Values estimated by a neural network for real and hypothetical materials

ML-r2SCAN with HSE06's shift run on non-crystalline Zn₀.₆₉Sc₀.₂₃Bi₀.₀₈O₀.₆₀₂N₀.₃₆₉ (remark: a learned potential made the glass; this method failed a lab check) finished: predicted Tauc bandgap Eg = 2.44 eV
ML-r2SCAN with HSE06's shift run on amorphous Si87Li6Ta7 oxide (remark: a learned potential made the glass; this method failed a lab check) finished: predicted Tauc bandgap Eg = 5.90 eV
ML-r2SCAN with HSE06's shift run on non-crystalline 70.3SiO₂-19.8TiO₂-9.9P₂O₅ (mol%) (remark: a learned potential made the glass; this method failed a lab check) finished: predicted Tauc bandgap Eg = 4.72 eV
ML-r2SCAN with HSE06's shift run on non-crystalline 52B₂O₃-48La₂O₃ (mol%) (remark: a learned potential made the glass; this method failed a lab check) finished: predicted Tauc bandgap Eg = 6.12 eV
ML-r2SCAN with HSE06's shift run on amorphous Al87Te13 oxide (remark: a learned potential made the glass; this method failed a lab check) finished: predicted Tauc bandgap Eg = 4.54 eV
ML-r2SCAN with HSE06's shift run on amorphous Nb63La37 oxide (remark: a learned potential made the glass; this method failed a lab check) finished: predicted Tauc bandgap Eg = 4.49 eV
ML-r2SCAN with HSE06's shift run on non-crystalline 87.6SiO₂-7.9B₂O₃-4.5Al₂O₃ (mol%) (remark: a learned potential made the glass; this method failed a lab check) finished: predicted Tauc bandgap Eg = 7.75 eV
ML-r2SCAN with HSE06's shift run on amorphous Ta55La45 oxide (remark: a learned potential made the glass; this method failed a lab check) finished: predicted Tauc bandgap Eg = 5.04 eV
ML-r2SCAN with HSE06's shift run on amorphous Ti79In21 oxide (remark: a learned potential made the glass; this method failed a lab check) finished: predicted Tauc bandgap Eg = 3.98 eV
ML-r2SCAN with HSE06's shift run on non-crystalline 35.1Al₂O₃-29.7SiO₂-20.3TiO₂-14.9BaO (mol%) (remark: a learned potential made the glass; this method failed a lab check) finished: predicted Tauc bandgap Eg = 4.62 eV
ML-r2SCAN with HSE06's shift run on non-crystalline 54.9HfO₂-16.3B₂O₃-14.4K₂O-14.4MgO (mol%) (remark: a learned potential made the glass; this method failed a lab check) finished: predicted Tauc bandgap Eg = 5.73 eV
ML-r2SCAN with HSE06's shift run on non-crystalline 27.6Al₂O₃-21.6In₂O₃-29.9SiO₂-20.9SnO₂ (mol%) (remark: a learned potential made the glass; this method failed a lab check) finished: predicted Tauc bandgap Eg = 3.53 eV